Rough figures, taken from calculations and perturbed at random

approximate HSE06 predicts that the Mg_Zn-V_Ga pair in crystalline InGaZnO4, with Ga and Zn ordered in rows (remark: the host may rearrange around Mg_Zn–v_Ga(0); the host may rearrange around v_Ga(0); v_Ga can rearrange into a lower defect) has a binding energy (positive if they attract) (between neutral defects) of 0.06 eV.
approximate r2SCAN predicts that Co atom at an interstitial site in the +2 charge state in wurtzite ZnO (unpaired electrons: 3) has a migration barrier (within the (0 0 1) plane) of 0.65 eV.
approximate HSE06 gives a single In atom replacing Zn directly beside a single Zn vacancy in zinc-blende ZnSe [F-43m] a ε(0/-1) measured down from the conduction band edge of 1.87 eV.
approximate HSE06 predicts that the first-neighbour pair formed by As occupying one Ga site and a single Si atom replacing Ga in zinc-blende GaAs has a thermodynamic +2/+1 level above the valence band of 0.48 eV.
approximate HSE06 gives the nearest-neighbour configuration of P occupying one Si site and an empty O lattice site in α-quartz SiO2 a binding energy of the neutral pair of 1.5 eV.
approximate HSE06 predicts that an Al vacancy in alpha-Al2O3 [R-3c] (remark: v_Al(+2) can rearrange into a lower defect; the host may rearrange around v_Al(+2); the host may rearrange around v_Al(+1); v_Al can rearrange into a lower defect) has a transition level for +2/+1 relative to the VBM of 0.74 eV.
approximate HSE06 predicts that vacancy-assisted Na on Zn sites (with V_Zn) with charge -3 in ZnS (zinc-blende) (remark: The guest and the vacancy have formal charges of one sign, so they may repel, and be kept together only by the definition; In r2SCAN a form with the empty site further from the guest, or the host further rearranged, lies up to 0.3 eV below the lowest compact form; The r2SCAN search in 216 sites also met a path whose top is at only about 0.9 eV) has a hopping barrier for long-range diffusion (in all three dimensions) of 1.2 eV.
approximate HSE06 predicts that the Al_Ti-H_i pair in anatase TiO2 [I41/amd] has a binding energy (positive if they attract) (Al_Ti(0) + H_i(+1) → Al_Ti–H_i(+1)) of 0.05 eV.
approximate HSE06 gives Ga on Ge's site next to interstitial F in germanium a complex binding energy with E_F at the valence band's top of 0.58 eV.
approximate r2SCAN predicts that vacancy-mediated Al diffusion in HfO2 [Pca21] (polar orthorhombic, on Hf's site, paired with a vacancy of Hf, charge -5) (remark: The guest and the vacancy have formal charges of one sign, so they may repel, and be kept together only by the definition) has a diffusion barrier (along [0 0 1]) of 2.77 eV.
approximate HSE06 predicts that a complex of Si at a site normally held by La and the O vacancy at nearest-neighbour separation in hexagonal La2O3 has an energy lowering upon pairing, Si_La(+1) + v_O(+2) → Si_La–v_O(+3) of 0.13 eV.
approximate r2SCAN predicts that the interstitial P atom [-1] in ZnTe (zinc-blende) (remark: The final single points moved r2SCAN's barrier by -0.15 eV, so it depends on the k-points, or on which electronic state a run finds) has a migration enthalpy (at least along [1 0 -1]) of 0.73 eV.